Ti3Nb6BiH3O24 [P21/c] by ML-r2SCAN → bulk modulus 98 GPa
Fe3 Rh8 Te4 [P4/mmm, #123] by ML-r2SCAN+rVV10 → bulk modulus 121 GPa
Gd2Cr3Se12 [P-1] by ML-r2SCAN → bulk modulus 40.3 GPa
Gd(OH)Se [P21/m] by ML-r2SCAN → bulk modulus 58 GPa
Fr1 Rb1 Te3 Zr1 [P2₁/c, #14] by ML-r2SCAN → bulk modulus 13.9 GPa
Cu1 S4 Sc6 [Cmcm, #63] by ML-PBEsol → bulk modulus 99 GPa
NaNp3In5S11 [P1] by ML-r2SCAN → bulk modulus 33.2 GPa
Be4NbCu3SnAu [Immm] by ML-r2SCAN → bulk modulus 144 GPa
YZn2MoO6 [Pca21] by ML-r2SCAN+rVV10 → bulk modulus 161 GPa
Pd1 Ti3 Zn4 [P4/mmm, #123] by ML-r2SCAN → bulk modulus 126 GPa
Bi1 Ir1 P1 [P2₁/c, #14] by ML-r2SCAN+rVV10 → bulk modulus 154 GPa
B3 N2 Sb1 [P-3m1, #164] by ML-r2SCAN → bulk modulus 71 GPa